Rough figures, taken from calculations and perturbed at random

approximate r2SCAN predicts that the +2 state of the interstitial Ti atom in HfSiO4 (I41/amd) (zircon-type, unpaired electrons: 2) has a migration barrier (along [0 0 1]) of 0.38 eV.